Rough figures, taken from calculations and perturbed at random

Y$_{2}$O$_{3}$ (yttrium(III) oxide) in No. 206, boron–vacancy pair moving on the yttrium sublattice, bixbyite, triply negative by approximate r2SCAN => 3D migration energy barrier E$_{m}$ 2.71 eV
Ag in Fm-3m, N migration by the interstitial mechanism, fcc by approximate r2SCAN => 3D migration energy barrier E$_{m}$ 0.59 eV
hexagonal La2O3 in P-3m1, Al on La's site next to F on O's site by approximate HSE06 (remark: a level of Al_La–F_O(-1) may be missing) => charge-state transition level (0/-1) referenced to the VBM 5.46 eV
θ-aluminium oxide in No. 12, complex formed by a hafnium dopant on an aluminum site and a nitrogen dopant on an oxygen site by approximate HSE06 (remark: the host may rearrange around Hf_Al–N_O(+3)) => binding energy of the complex ((Hf$_\text{Al}$-N$_\text{O}$)$^{•••}$ from Hf$_\text{Al}^{•}$ + N$_\text{O}^{••}$, energy cost of separating the pair) -1.05 eV
AlN (aluminium nitride), complex formed by a carbon dopant on a nitrogen site and a magnesium dopant on an aluminum site by approximate HSE06 (remark: C_N–Mg_Al(+5) can rearrange into a lower defect; C_N–Mg_Al(+5) may not be converged; C_N(+5) may not be converged) => binding energy of the complex ((C$_\text{N}$-Mg$_\text{Al}$)$^{•••••}$ from C$_\text{N}^{•••••}$ + Mg$_\text{Al}^{×}$, energy cost of separating the pair) 3.24 eV
CuAu-I ordered InGaAs2 in P-4m2, Si on In's site next to Te on As's site, an ordered alloy by approximate HSE06 => binding energy of the complex (neutral pair from neutral constituents, energy cost of separating the pair) -0.8 eV
C in Fd-3m, Fe migration by the interstitial mechanism, diamond-cubic, charge 0, unpaired electrons: 2 by approximate r2SCAN => 3D migration energy barrier E$_{m}$ 0.54 eV
β-trisilicon tetranitride, complex formed by silicon on the nitrogen site and silicon on the nitrogen site by approximate HSE06 => binding energy of the complex (neutral pair from neutral constituents, energy cost of separating the pair) 4.49 eV
monoclinic hafnium dioxide, complex formed by a barium dopant on a hafnium site and a niobium dopant on a hafnium site by approximate HSE06 (remark: the host may rearrange around Ba_Hf–Nb_Hf(+2); a lower state of Ba_Hf–Nb_Hf(+2) may be missing; the host may rearrange around Ba_Hf(+1); a lower state of Ba_Hf(+1) may be missing) => binding energy of the complex ((Ba$_\text{Hf}$-Nb$_\text{Hf}$)$^{••}$ from Ba$_\text{Hf}^{•}$ + Nb$_\text{Hf}^{•}$, energy cost of separating the pair) 0.34 eV
ordered Hf$_{0.5}$Zr$_{0.5}$O$_{2}$ in No. 7, complex formed by a carbon dopant on an oxygen site and a nitrogen dopant on an oxygen site, an ordered alloy by approximate HSE06 (remark: a level of C_O–N_O may be missing) => charge-state transition level (0/-1) referenced to the VBM 4.2 eV
beta-gallia, complex formed by a beryllium dopant on a gallium site and lithium in an interstitial position by approximate HSE06 => binding energy of the complex (neutral pair from neutral constituents, energy cost of separating the pair) 4.15 eV
antiferrodistortive strontium titanium oxide, complex formed by a magnesium dopant on a titanium site and hydrogen in an interstitial position by approximate HSE06 (remark: sensitive to the host's soft mode; the perfect host can distort, which the reference lacks; the host may rearrange around Mg_Ti(0)) => binding energy of the complex (neutral pair from neutral constituents, energy cost of separating the pair) 2.55 eV